Fm-3m Cu(111) on P42/mnm SnO2(110) by ML-r²SCAN+rVV10 (remark: this method failed a lab check) -> interface separation energy 1.58 J m-2
film of cubic Fe4N(100) on trigonal GeO2(10-10) by ML-r²SCAN+rVV10 (remark: this method failed a lab check) -> interface separation energy 3.18 J m-2
film of orthorhombic Cu2ZnSiS4(010) on cubic Cu2O(111) by ML-r²SCAN+rVV10 (remark: this method failed a lab check) -> interface separation energy 0.93 J m-2
film of tetragonal ThOSe(001) on cubic KMgF3(100) by ML-r²SCAN+rVV10 (remark: this method failed a lab check) -> interface separation energy 0.38 J m-2
R-3c LaAlO3(11-20) on Fm-3m CsF(100), fit 2 by ML-r²SCAN+rVV10 (remark: this method failed a lab check) -> interface separation energy 0.56 J m-2
film of cubic Ti3AlC(100) on TiSi2(010) (Cmcm) by ML-r²SCAN+rVV10 (remark: this method failed a lab check) -> interface separation energy 3.81 J m-2
Fm-3m ThP(100) on Pnma PbCl2(100) by ML-r²SCAN+rVV10 (remark: this method failed a lab check) -> interface separation energy 0.89 J m-2
film of tetragonal SrMoO4(112) on tetragonal ZnSb2O6(100) by ML-r²SCAN+rVV10 (remark: this method failed a lab check) -> interface separation energy 1.14 J m-2